Estimates, from a fitted model

For each compound: ML-estimated band gap [eV]; ML-estimated bulk modulus [GPa]; ML-estimated atomic volume Ω [Å³]; ML-estimated Debye temperature [K]; ML-estimated high-frequency dielectric constant
As6Ge4Na12S23: 2.5 23.1 23 240 4.7
CsTl0.765In0.135Cl3: 2.5 16.0 33 130 3.5
KCaBP2O8: 7.7 55 12.8 500 2.5
K1.29Ag0.71SnHgS4: 2.2 26.8 27 180 5.2
Cl4F4NTl: 3.0 10.6 21 140 2.9
Sb1.8Ru0.2O3: 2.0 38.4 16.0 270 5.0
La4S3O4: 2.8 89 19.7 320 5.3
AgErMg2S10Yb4: 2.1 74 22 270 5.8
F4InNa: 7.4 63 12.6 350 2.0
Al1.98In0.02O3: 8.2 241 8.7 970 3.0
Na0.07Ti0.93O2: 3.3 167 11.6 610 5.2
CuNd3Te5: 0.8 55 29 210 12
NaLa2TbSe5: 1.9 52 26 220 7.1
BrCdI: 3.8 18.6 32 130 4.4
BK3Se3: 2.9 14.6 31 160 3.5
Cu3As2H8S12: 1.9 22.2 17.1 260 5.2